Estimates, from a fitted model

Columns: ML-estimated forbidden gap [eV]; ML-estimated polycrystalline bulk modulus [GPa]
monoclinic CsCa2Sb3O10 (P2_1/m), 3.79, 100
Tb0.85Bi0.15In3S6, 1.27, 66
Al0.11Sn0.89O2, 4.07, 220
AlGd2TlS4, 2.33, 52
Sr3In2(AsO4)4, 3.76, 78
GdBiSb2O8, 3.26, 130
Ca2.96Zn0.04O4, 4.38, 110
BaAu1.6Cu0.4S2, 2.33, 43
CsHfTlGa4Te9, 0.97, 21
Al0.92Ga0.08PO4, 8.15, 34
Cd0.98In0.02Se, 1.81, 53
RbOsO3, 0.19, 90
Tl2Sn(AsO3)2, 2.93, 40
Be0.6Zn2.4As2, 1.14, 66
LiSiN0.95B0.05O4, 4.16, 37
Ag3As0.78Sb0.22S3, 2.01, 29
Nd0.96Tb0.04O2, 4.14, 160
CaBiBrO2, 3.45, 45
ErSiBiO5, 3.81, 110
Rb2VCu2S4, 1.83, 30
Rb3Er2Br9, 4.99, 15
Rb0.25Cs0.75YZnO3, 4.31, 80
KSi2F7, 8.83, 19
Rb0.03K2.97AsO4, 4.93, 36